Machine-learning estimates, not calculations

Q: What does ML-predicted r²SCAN give for Au_i migration in bulk 2H-WSe2 (singly positive)?
A: The migration barrier is 0.85 eV.

Task: estimate the ML-predicted r²SCAN result for P_i migration in AlN (singly positive).
Answer: migration barrier 1.16 eV